Properties predicted by machine learning for known or invented materials

A (1 1 0)-oriented surface of tetragonal Ag$_5$(AsO$_4$)Se in P4/nmm was studied in ML-r2SCAN, where its surface energy γ equals 0.45 J m-2.